compound & symmetry & case & functional & remark & result \\
\hline
non-crystalline Si–La–O–N (24.6 at.% Si, 12.7 at.% La, 52.1 at.% O and 10.7 at.% N) & - & - & ML-HSE06 & a learned potential made the glass & predicted energy gap including band tails 4.71 eV \\
non-crystalline P–Si–Ca–O (22 at.% P, 6.1 at.% Si, 2.4 at.% Ca and 69.5 at.% O) & - & - & ML-r2SCAN+rVV10 & a learned potential made the glass & formation energy E_f -2.47 eV/atom \\
AlCa3Sb4Sc & P-43n & pair of Ca_Al and Al_Ca antisite defects, charge: 0 & ML-r2SCAN & - & antisite pair formation energy (nearby sites) 2.04 eV \\
LaGa0.75Lu0.25O3/LaScO3 on KTaO3(001) & - & - & an ML model of a dielectric-dependent hybrid with spin–orbit coupling & this method failed a lab check & electron barrier from the first layer into the second layer 0.04 eV \\
monoclinic MoO2(100)/Ni(100) interface & - & - & ML-r2SCAN+rVV10 & this method failed a lab check & work per unit area to separate the interface into two free surfaces 2.39 J/m^2 \\
non-crystalline GaSiSbSe (atomic ratio Ga:Si:Sb:Se = 13:31:31:25) & - & - & an ML model of a learned potential & - & dens. 4.73 g/cm^3 \\
Na(110) deposited on SiC(110) (zinc blende type) & - & - & ML-r2SCAN+rVV10 with HSE06 band edges & - & Φ_Bn 0.48 eV \\
YNiBi(110)/TeO3(01-12) heterostructure & - & - & ML-r2SCAN+rVV10 with HSE06 band edges & - & hole barrier from the film into the substrate 3.21 eV \\